Properties predicted by machine learning for possibly hypothetical materials (not first-principles results).

* monoclinic DyMn3Ni11PtO20 in P2, No. 3, 300 K: ML-r2SCAN+U heat-capacity-weighted phonon–phonon linewidth in per cent of frequency 1.5
* triclinic BaNi8Hg3Se12 in P1, No. 1: ML-HSEsol atomic volume 21 Å³ per atom
* ZnFeSi2N4 in P-3: ML-r2SCAN+rVV10 largest atom-resolved magnetic moment 3.2 μ_B
* monoclinic Cs4SnSiSe6 in Cm, No. 8: ML-r2SCAN + spin-orbit coupling spin-orbit-induced spin splitting in the conduction band 0 meV